Estimates, from a fitted model

# ML-estimated Hill shear modulus [GPa]; ML-estimated highest phonon frequency ω_max [cm⁻¹]; ML-estimated formation energy [eV/atom]; ML-estimated Debye characteristic temperature [K]
Pd0.63Zn0.37 = 51 230 -0.51 308
Zr2Pt0.6Bi0.4Ge = 68 260 -0.90 293
Pt0.6Ru0.4 = 128 220 0.01 361
Pm-3m ZnLiF3 = 40.0 530 -2.85 472
RhH5C6Se = 7.4 3300 0.08 233
SnMnCl6 = 9.9 340 -1.30 189
Sr2Mn(H2P2O7)2·2H2O = 27.5 2400 -2.16 428
Pd1.8Cu0.2P2O7 = 25.2 1200 -1.78 329